| Formula | Symmetry | System | Functional | Remark | Result |
|---|---|---|---|---|---|
| HfN(100)/1L SnSe2 junction | - | - | ML-r2SCAN+rVV10 with HSE06 band edges | this method failed a lab check | electron injection barrier 0.00 eV |
| Au | Fm-3m | dilute Cu solute | ML-r2SCAN | - | solution energy E_sol (elemental solute reference) 0.02 eV |
| ordered Sr0.2Ca0.8Sn3 | P4/mmm | - | ML-r2SCAN | - | predicted bandgap 0.00 eV |
| HfGa3/O-terminated diamond(001) contact | - | - | ML-r2SCAN with HSE06 band edges | this method failed a lab check | electron injection barrier 2.97 eV |
| La2CoZnC | P4/mmm | (111) surface | ML-r2SCAN | - | surface energy σ 1.11 J/m² |
| InRbSSe | Ima2 | - | ML-r2SCAN+rVV10 | - | ΔEf -1.11 eV atom⁻¹ |
| PdPtLaSi2 | P4/nmm | - | ML-r2SCAN | - | bulk modulus K 142 GPa |
| amorphous Si56Mg44 oxynitride with 40% N | - | - | ML-r2SCAN | a learned potential made the glass | ΔE_form -2.14 eV atom⁻¹ |
| HfY4N4 | I4/m | - | ML-r2SCAN | - | bulk modulus K 146 GPa |
| glassy hafnium germanium zinc oxide (Hf0.4Ge0.34Zn0.26O1.74) | - | - | ML-r2SCAN+rVV10 | a learned potential made the glass | Young's modulus (Y) 105 GPa |
| InMn3Y2B3O15 | R-3c | - | ML-r2SCAN+U and HSE06 | - | static εr 14.8 |
| a-Si0.8Mg0.2O1.8/4H-SiC insulator-semiconductor interface | - | - | ML-r2SCAN with hybrid band edges | a learned potential made the glass; this method failed a lab check | conduction band offset (CBO, Si0.8Mg0.2O1.8 relative to 4H-SiC) 2.63 eV |
| interface of In0.3125Ga0.6875As0.4375P0.5625 with In0.0625Al0.875Ga0.0625As0.8125Sb0.1875, strained to GaAs (001) | - | - | ML-HSE06+SOC | this method failed a lab check | valence band step from In0.0625Al0.875Ga0.0625As0.8125Sb0.1875 to In0.3125Ga0.6875As0.4375P0.5625 -0.12 eV |
| CdGeAsP | I2_12_12_1 | point defect Al_Cd | ML-HSE06 | further charges may be stable | charge-state transition level (+1/0) referenced to the VBM 1.08 eV |
| Ti3B4(001) grown on ZnCr2O4(100) | - | - | ML-r2SCAN+rVV10 | this method failed a lab check | work of separation 3.60 J/m² |
| hafnium | P6_3/mmc | single fluorine impurity atom | ML-r2SCAN | - | solution energy E_sol (elemental solute reference) -1.65 eV |
| Co2Ge3O8 | C2/m | - | ML-r2SCAN | - | optical dielectric constant 4.06 |
| MoSrF6 | C2 | evaluated at temperature T = 300 K | ML-r2SCAN | - | lattice thermal conductivity κl in the absence of isotopic disorder 1.18 W/(m K) |
| Rh(100)/1L GaTe junction | - | - | ML-r2SCAN+rVV10 | - | unrelaxed work of adhesion 1.64 J/m² |
| ordered Hg0.5Cd0.5Se | P-4m2 | - | ML-r2SCAN+rVV10 | - | predicted bandgap 0.15 eV |
| NbRh/SiGe(110) contact | - | - | ML-r2SCAN | - | interfacial energy γ -0.10 J/m² |
| a-Co-Y-Hf (26 at.% Y and 14 at.% Hf, balance Co) | - | - | ML-r2SCAN | a learned potential made the glass; the modulus is about 15% above a fully relaxed glass's | Young's modulus (Y) 77 GPa |
| ZnBi2Te4 | R-3m | - | ML-r2SCAN+rVV10 | without LO-TO splitting | highest phonon wavenumber at q = 0 (without LO–TO splitting) 163 cm-1 |
| glassy Te-Ge-Sb (27 at.% Ge and 25 at.% Sb, balance Te) | - | - | ML-r2SCAN+rVV10 | a learned potential made the glass | per-atom formation energy 0.06 eV atom⁻¹ |
| Rh solute in Ni at 700 K | - | - | ML-r2SCAN | - | Gibbs energy of GB segregation -0.25 eV |
| glassy Zr-doped SnO2 (17 cation % Zr) | - | - | ML-r2SCAN+rVV10 | a learned potential made the glass | ρ 6.36 g cm⁻³ |
| NpIn2Ba3O9 | Pnma | - | ML-r2SCAN | - | valence-band hole effective mass 14.1 m0 |
| amorphous Al39Zr30Hf23Ti8 oxide | - | - | ML-r2SCAN with HSE06's shift | a learned potential made the glass; this method failed a lab check | predicted Tauc band gap 4.50 eV |
| VMg6O8 | P-1 | - | ML-r2SCAN | - | rigidity modulus 108 GPa |
| Bi4SiSe7 | P-3m1 | point defect As_i | an ML model of the study of a defect (r2SCAN+rVV10, against HSE06's band edges) | further charges may be stable | mid-gap defect formation energy in the most favourable chemical-potential limit 0.11 eV |
| TiNb4C2(10-10) surface | P6_3/mmc | - | ML-r2SCAN | - | vacuum work function 3.96 eV |
| Mg4SiGeMo2N8 | P-1 | - | ML-r2SCAN | - | predicted bandgap 0.59 eV |